# ML estimates

crystal	space group	case	theory	remark	result
WGe2 on BAs(001)	-	-	ML-DFT (r2SCAN)	-	specific interface energy γ_i 1.33 J/m^2
AlxGa1−xSb (x = 0.0625)/Si1−xGex (x = 0.78125) heterojunction grown on InP(110)	-	-	ML-HSE06 + spin-orbit coupling	this method failed a lab check	band offset VBM(Al0.0625Ga0.9375Sb) − VBM(Si0.21875Ge0.78125) 0.31 eV
R-3m PdCoO2(0001) on I4/mmm barium peroxide (001)	-	-	ML-r2SCAN+rVV10	this method failed a lab check	W_sep 2.21 J/m^2
Pb2Bi2Te2Se3	P-3m1	-	ML-r2SCAN+rVV10	-	hole effective mass 0.243 m_e
Sc3LuO6	R-3	-	ML-r2SCAN+U+rVV10	-	predicted energy gap 4.88 eV
FeSc2Te4	C2/m	(13-1)-oriented surface	ML-DFT (r2SCAN)	-	specific surface energy 0.33 J/m^2
barium stannate/PbHfxTi1−xO3 (x = 0.5) heterojunction grown on PbHf0.5Ti0.5O3(001)	-	-	an ML model of a dielectric-dependent hybrid + spin-orbit coupling	this method failed a lab check	band offset VBM(BaSnO3) − VBM(PbHf0.5Ti0.5O3) -1.55 eV
LiCa6Mg4LaO12	C2	-	ML-r2SCAN+rVV10	-	enthalpy of formation -3.06 eV/atom
BaSnCl4	C2/m	-	ML-r2SCAN+rVV10	-	hole effective mass 1.79 m_e
Ti6CO2N3	C2/m	-	ML-DFT (r2SCAN)	-	incompressibility 260 GPa
Se0.41As0.38Sb0.21 glass	-	-	ML-r2SCAN+rVV10	a learned potential made the glass	ρ 4.95 g cm⁻³
Sc3AlC2	P63/mmc	(10-10)-oriented surface	ML-DFT (LDA)	-	specific surface energy 1.43 J/m^2